Estimates, from a fitted model

Columns: ML-estimated effective mass of electrons [free electron masses]; ML-estimated bandgap [eV]
SbBr = 0.273 1.12
Ba3Sb2 = 0.53 0.81
rhombohedral ZnGaBiTe4 (R-3m, No. 166) = 0.291 0.65
KLiO = 0.482 4.05
Sc0.06Cd1.15In1.64Sn0.15O4 (Fd-3m) = 0.230 3.11